# Learned estimates of DFT results for known or invented materials

When monoclinic dirubidium carbonate (P2$_{1}$/c) is calculated with ML-r2SCAN, the highest longitudinal phonon frequency at gamma is 1524 cm-1.
When Bi2Se2Te (R3m) is calculated with ML-r2SCAN+rVV10, the highest longitudinal phonon frequency at gamma is 172 cm-1.
We ran ML-r2SCAN+rVV10 on trigonal Ni$_{2}$CdCl$_{6}$ (P-31m) and found that its highest longitudinal phonon frequency at gamma is 291 cm-1.
We ran ML-r2SCAN+rVV10 on triclinic GeSiAsS (P-1) and found that its highest longitudinal phonon frequency at gamma is 507 cm-1.
We ran ML-r2SCAN+rVV10 on monoclinic InBr$_{2}$Cl$_{2}$ (C2/m) and found that its highest longitudinal phonon frequency at gamma is 319 cm-1.
We ran ML-r2SCAN+rVV10 on trigonal stannous sulfide (P3m1) and found that its highest longitudinal phonon frequency at gamma is 303 cm-1.
We ran ML-r2SCAN on monoclinic diyttrium trisulfide (P2$_{1}$/m) and found that its highest longitudinal phonon frequency at gamma is 364 cm-1.
We ran ML-r2SCAN on tetragonal PtLa$_{2}$O$_{4}$ (I-42d) and found that its highest longitudinal phonon frequency at gamma is 612 cm-1.
We ran ML-r2SCAN+U on Cr2O3 (Iba2) and found that its highest longitudinal phonon frequency at gamma is 719 cm-1.
When rhombohedral Sb$_{2}$Se$_{2}$O (R-3c) is calculated with ML-r2SCAN+rVV10, the highest longitudinal phonon frequency at gamma is 540 cm-1.
When trigonal Bi$_{2}$Mo$_{5}$O$_{18}$ (P3$_{1}$) is calculated with ML-r2SCAN, the highest longitudinal phonon frequency at gamma is 1001 cm-1.
We ran ML-r2SCAN+rVV10 on rhombohedral CdBiSbTe (R3m) and found that its highest longitudinal phonon frequency at gamma is 164 cm-1.
We ran ML-r2SCAN+rVV10 on monoclinic Ba$_{3}$CaCd$_{8}$Sn$_{4}$Te$_{16}$ (P2/m) and found that its highest longitudinal phonon frequency at gamma is 186 cm-1.
When monoclinic HfFeO$_{4}$ (Cm) is calculated with ML-r2SCAN+U, the highest longitudinal phonon frequency at gamma is 816 cm-1.
We ran ML-r2SCAN on Cs2SiCl6 (P321) and found that its highest longitudinal phonon frequency at gamma is 452 cm-1.
We ran ML-r2SCAN on monoclinic Al$_{4}$In$_{2}$Fe$_{3}$Te$_{12}$ (C2) and found that its highest longitudinal phonon frequency at gamma is 336 cm-1.
When monoclinic Ga$_{2}$(HSbO$_{3}$)F$_{2}$ (Cc) is calculated with ML-r2SCAN+U, the highest longitudinal phonon frequency at gamma is 2859 cm-1.
We ran ML-r2SCAN+rVV10 on monoclinic RaAgAuSnSe$_{4}$ (C2) and found that its highest longitudinal phonon frequency at gamma is 250 cm-1.
We ran ML-r2SCAN on Sr4Ce3PuN8 (R-3m) and found that its highest longitudinal phonon frequency at gamma is 512 cm-1.
We ran ML-r2SCAN on orthorhombic KHoMo$_{2}$O$_{8}$ (Pbcn) and found that its highest longitudinal phonon frequency at gamma is 985 cm-1.
When rhombohedral RbLuS$_{2}$ (R-3m) is calculated with ML-r2SCAN+rVV10, the highest longitudinal phonon frequency at gamma is 302 cm-1.
When rhombohedral barium nickel vanadate (R-3) is calculated with ML-r2SCAN, the highest longitudinal phonon frequency at gamma is 929 cm-1.
When BaRuSF4 (Pbcm) is calculated with ML-r2SCAN, the highest longitudinal phonon frequency at gamma is 586 cm-1.
When Na4Mg2ZnCd3Se8 (P21) is calculated with ML-r2SCAN+rVV10, the highest longitudinal phonon frequency at gamma is 321 cm-1.
We ran ML-r2SCAN+rVV10 on monoclinic RbSr$_{6}$SbP$_{8}$ (P2$_{1}$/c) and found that its highest longitudinal phonon frequency at gamma is 405 cm-1.
When MnGa2SeS3 (P1) is calculated with ML-r2SCAN, the highest longitudinal phonon frequency at gamma is 370 cm-1.
When monoclinic Ba$_{8}$Sr$_{4}$In$_{3}$Ag$_{3}$S$_{18}$ (P2$_{1}$/c) is calculated with ML-r2SCAN+rVV10, the highest longitudinal phonon frequency at gamma is 344 cm-1.
When C3H6CdO6 (C2/c) is calculated with ML-r2SCAN, the highest longitudinal phonon frequency at gamma is 3474 cm-1.
When triclinic Rb$_{4}$Zn$_{6}$Ag$_{2}$O$_{9}$ (P-1) is calculated with ML-r2SCAN, the highest longitudinal phonon frequency at gamma is 630 cm-1.
We ran ML-r2SCAN on monoclinic CaBi$_{2}$RuO$_{6}$ (C2) and found that its highest longitudinal phonon frequency at gamma is 664 cm-1.
We ran ML-r2SCAN on Ca2NbN3 (C2/c) and found that its highest longitudinal phonon frequency at gamma is 826 cm-1.
We ran ML-r2SCAN+U on MnBr2·4H2O (P21/c) and found that its highest longitudinal phonon frequency at gamma is 3764 cm-1.